# ML estimates for possibly hypothetical materials (not first-principles results)

According to ML-HSE06 hybrid DFT, Sn₂UNa₂S₆ in C2/m, monoclinic has an ion-clamped dielectric constant of 7.17.
At the ML-HSE06 hybrid DFT level, Cr₂Rb₂O₇ in Fd3̄m, cubic shows an ion-clamped dielectric constant of 2.67.
At the ML-r2SCAN and r2SCAN+rVV10 level, IrCo₆Cs₁₀Br₁₁Cl₂ in R3̄c, rhombohedral shows an ion-clamped dielectric constant of 3.38.
At the ML-r2SCAN meta-GGA level, K₂LiY₂As₃O₁₂ in I4₁/acd, tetragonal shows a clamped-ion permittivity ε∞ computed with the r2SCAN functional of 3.06.
According to ML-r2SCAN+U and HSE06, LaPbRbF₆ in Imm2, orthorhombic has an ion-clamped dielectric constant of 2.56.
According to ML-HSE06 hybrid DFT, Sr₃In₃Ge₂VO₁₄ in P321, trigonal has an ion-clamped dielectric constant of 3.51.
At the ML-r2SCAN meta-GGA level, ScAsPb₂O₇ in P2/m, monoclinic shows an ion-clamped dielectric constant of 5.13.
At the ML-r2SCAN meta-GGA level, ScMgCsSe₃ in P3, trigonal shows an ion-clamped dielectric constant of 4.92.
At the ML-HSE06 hybrid DFT level, Sn₂TiSr₂O₈ in C2/m, monoclinic shows an ion-clamped dielectric constant of 3.53.
According to ML-r2SCAN meta-GGA, HgLiRbTe₂ in I4̄m2, tetragonal has a clamped-ion permittivity ε∞ computed with the r2SCAN functional of 6.80.
At the ML-r2SCAN meta-GGA level, Ba₄N₂S in Cmcm, orthorhombic shows an ion-clamped dielectric constant of 6.85.
At the ML-r2SCAN meta-GGA level, Al₂Si₂O₇ in P1̄, triclinic shows an ion-clamped dielectric constant of 2.85.
According to ML-r2SCAN meta-GGA, chalcopyrite GaLiSe₂ has a clamped-ion permittivity ε∞ computed with the r2SCAN functional of 5.32.
At the ML-HSE06 hybrid DFT level, CdPSbSe in R3m shows an ion-clamped dielectric constant of 10.2.
At the ML-r2SCAN meta-GGA level, ordered VAgWSe₄.₅S₁.₅ in P1̄, triclinic shows a clamped-ion permittivity ε∞ computed with the r2SCAN functional of 9.3.
According to ML-r2SCAN meta-GGA, Ti₂SrRaO₆ in P4/mmm, tetragonal has a clamped-ion permittivity ε∞ computed with the r2SCAN functional of 5.92.